These calculated values have been blurred a little, so none is exact

{"formula": "monoclinic HfO2", "case": "Ta replacing a Hf atom next to an extra, interstitial H atom", "xc": "approximate HSE06", "pair binding energy at total charge 0 [eV]": 0.5}